Surrogate-model predictions

With ML-r2SCAN+rVV10, we obtain for SrHg(100) on a MgB9N(0001) substrate (remark: this method failed a lab check: work of separation) a work of separation of 1.4 J/m².
With ML-r2SCAN+rVV10, we obtain for Ti3B4(001) on a Ti2GaN(0001) substrate a work of separation of 3.6 J/m².